Neural-network predictions for real and hypothetical materials (not simulated directly):

[ML-r²SCAN+rVV10 with HSE06 band edges] orthorhombic CuTe (001) contact to trigonal CaZn2P2 (0001) (remark: this method failed a lab check): Ec − EF at the interface = 1.54 eV